Crystal  Space group  Case  Functional  Remark  Result
Ni₅Sb  #65  (041) face  ML-r2SCAN  -  surface energy per unit area 1.73 J/m2
VTeO4Cl  P21  (001) surface  ML-r2SCAN  -  surface energy per unit area 0.15 J/m2
Zn₃Ti₄O₉  #5  (101) face, from the bulk band edges  ML-r2SCAN+U  -  ionization potential (IP) 4.04 eV
Na7CdIn7Hg7Te22  P-1  -  ML-r2SCAN+rVV10  -  E_f -0.53 eV atom⁻¹
single-layer SnSe₂ in contact with 1T-TaSe₂  -  -  ML-r2SCAN+rVV10  -  unrelaxed W_sep 0.25 J/m2
Sn5Sb6  R-3m  (0001) surface  ML-RPBE  -  DFT-RPBE adsorption energy E_ads of N 1.58 eV
Pnma NdBO3(011) on R-3m KErS2(10-14)  -  -  ML-r2SCAN+rVV10  this method failed a lab check  work of separation 0.91 J/m2
CaBe₃Sn  #129  (100) face  ML-r2SCAN  -  electron work function 3.74 eV
KTa₀.₂₅Sb₀.₇₅O₃/NaTa₀.₅Sb₀.₅O₃ interface (substrate: KTaO₃(001))  -  -  an ML model of a dielectric-dependent hybrid + spin-orbit coupling  this method failed a lab check  valence band lineup (KTa₀.₂₅Sb₀.₇₅O₃ measured from NaTa₀.₅Sb₀.₅O₃) 0.02 eV
GaAs–amorphous Ca₀.₇Nb₀.₃O₁.₄₅ interface  -  -  ML-r2SCAN with hybrid band edges  a learned potential made the glass; this method failed a lab check  conduction-edge offset (Ca₀.₇Nb₀.₃O₁.₄₅ relative to GaAs) 1.58 eV
TaSi2  P6422  Si migration by the interstitial mechanism, path: the easiest  ML-r2SCAN on a learned potential's paths  -  barrier height for migration 0.56 eV
CsSnBi  #186  -  ML-r2SCAN  -  E_f -0.37 eV atom⁻¹
Ba2Nb2O7  Cc  -  ML-r2SCAN  -  static dielectric constant 61.7
WGe₂ deposited on CdTe(001)  -  -  ML-r2SCAN  -  interface energy per unit area 1.37 J/m2
Co5Sn3  C2/c  -  ML-PBEsol  -  resistivity ρ at 300 K 63 μΩ cm
La2TiRh3Ge4  P-4m2  -  ML-r2SCAN  -  estimated electronic band gap 0.00 eV
Mo₂B deposited on Si(100)  -  -  ML-r2SCAN  -  interface energy per unit area 1.32 J/m2
Au  Fm-3m  dilute Ag solute  ML-r2SCAN  -  impurity solution energy relative to its pure element -0.20 eV
single-layer SnSe in contact with Pd(100)  -  -  ML-r2SCAN+rVV10  -  unrelaxed W_sep 2.52 J/m2
RbBeScO₃  #11  -  ML-r2SCAN  without LO-TO splitting  highest phonon wavenumber at q = 0 (without LO–TO splitting) 943 cm⁻¹
C₈H₁₂N₂O₈Zn  #14  nitrogen monovacancy (VN)  ML-HSE06  further charges may be stable  (0/+1) charge transition level above the VBM 0.99 eV
a-Zn₀.₇Zr₀.₃O₀.₄₅N₀.₅₇  -  -  ML-r2SCAN+rVV10  a learned potential made the glass  energy of formation ΔEf -1.43 eV atom⁻¹
single-layer GaS in contact with Nb(110)  -  -  ML-r2SCAN+rVV10 with HSE06 band edges  this method failed a lab check  φBn 1.51 eV
a-Ti₄B₈₇H₉ (at.%, ρ = 1.928 g/cm³)  -  -  ML-r2SCAN+rVV10  a learned potential made the glass  tensile modulus 213 GPa
Re(0001) on NaCl(001) (rock salt structure)  -  -  ML-r2SCAN+rVV10 with HSE06 band edges  -  φBn 2.85 eV
Ge4Se3S  Pmn21  F on S's site  an ML model of the study of a defect (r2SCAN, against HSE06's band edges)  further charges may be stable  defect formation energy at mid-gap under the most favorable growth conditions 1.17 eV
Y₄Co₁₇B₃  #191  -  ML-r2SCAN  -  estimated electronic band gap 0.00 eV
CuZn(110) on top of SrMoO₄(112) (scheelite type)  -  -  ML-r2SCAN+rVV10 with HSE06 band edges  -  φBn 1.05 eV
Bi₈Te₃WO₂₄  #64  -  ML-GW (G0W0 from r2SCAN)  -  estimated electronic band gap 3.09 eV
Fm-3m HoS(100) grown on R-3m CuAlO₂(01-12)  -  -  ML-r2SCAN+rVV10  this method failed a lab check  work of separation 0.95 J/m2
Fm-3m Fe3Si(111) on I-42d CuBSe2(101)  -  -  ML-r2SCAN+rVV10  this method failed a lab check  work of separation 2.44 J/m2
Y₁₀V₁₄GaSn₇H₂  #47  (102) face  ML-r2SCAN  -  surface energy per unit area 1.44 J/m2